Approximate values from a learned model for known or invented materials.

ML-r²SCAN predicts that crystalline HfPd on amorphous Al2O3 (remark: a learned potential made the glass; this method failed a lab check) has an effective work function of 3.85 eV.

ML-GGA-PBEsol predicts that ScMnPdPt (001) (space group Pmmm) has a surface energy σ of 1.78 J m-2.

ML-r²SCAN predicts that cadmium telluride (001) with a NiGa overlayer has a γ_int of 0.94 J m-2.

ML-r²SCAN gives Mg5Zn3WSi3O17 (space group P1) an effective mass of holes of 7.1 mₑ.

ML-r²SCAN gives Nb2U3Ge4 (space group P2_1/c) a predicted VBM–CBM gap of 0.00 eV.

an ML model of a learned potential predicts that Si0.53La0.47O1.54N0.15 glass has a density of 4.53 g cm⁻³.

ML-HSE gives Cs4Ti3Bi8Rh (space group Pmc21) a predicted VBM–CBM gap of 0.00 eV.

ML-r²SCAN gives GdIn4GaAu2O10 (space group P-1) an optical dielectric constant of 5.19.

ML-r2SCAN with HSE06 band edges predicts that a C-on-N substitution in Sr7GeN6 (space group Pbcn) (remark: further charges may be stable) has an E(0/+) - E_VBM of 0.75 eV.

ML-r2SCAN+U, with HSE06's ε∞ predicts that K4Ni3AlO8 (space group R-3m) has a static dielectric constant of 10.0.

ML-HSE gives NaAg3Br4 (space group I-42m) a predicted VBM–CBM gap of 2.72 eV.

ML-HSE predicts that CsAl(SO4)2 (space group P-3m1) has an optical dielectric constant of 2.29.

ML-r²SCAN gives SrScZn2Ga2 (space group P-3m1) a shear modulus of 49.0 GPa.

ML-r2SCAN+rVV10 with HSE06 band edges gives the rhombohedral antimony triiodide (01-12)/silica(101) (P4_12_12) interface a VBM of SbI3 relative to SiO2 of 2.99 eV.

ML-r2SCAN with HSE06's shift predicts that amorphous In64Ti19Ga12Hf5 oxide (remark: a learned potential made the glass; this method failed a lab check) has a predicted optical band gap Eg from the Tauc plot of 3.11 eV.

ML-r²SCAN predicts that Ca2TiIn7Ni5Pd5 (space group P-1) has a predicted VBM–CBM gap of 0.00 eV.